Machine-learning estimates, not calculations

Compound; Functional; Remark; Work of separation [J/m²]
Th(110)/TiAl3(101); surrogate r2SCAN+rVV10; -; 2.72
Hf2Ge(101)/MnIr(112); surrogate r2SCAN+rVV10; -; 4.01
BeSe(110)/HfSiO4(101); surrogate r2SCAN+rVV10; -; 1.03
K(110)/BiAlO3(11-20); surrogate r2SCAN+rVV10; this method failed a lab check: work of separation; 0.99
HfRu(100)/In2Si2O7(010); surrogate r2SCAN+rVV10; this method failed a lab check: work of separation; 3.34
PdSi(101)/AlInN2(110) [wurtzite (10-10)]; surrogate r2SCAN+rVV10; this method failed a lab check: work of separation; 2
interface between Cu3Au(111) and Li2CO3(001); surrogate r2SCAN+rVV10; this method failed a lab check: a work of adhesion's change between two substrates; 0.52
NbC(100)/HfSiS(001); surrogate r2SCAN+rVV10; -; 0.66